crystal & space group & theory & G [GPa] \\
\hline
Na$_{8}$NpSnBi$_{3}$S$_{13}$ & #4 & ML-DFT-r2SCAN & 17.2 \\
rhodium tin arsenide (Rh$_{5}$SnAs) & #123 & ML-DFT-PBEsol & 86 \\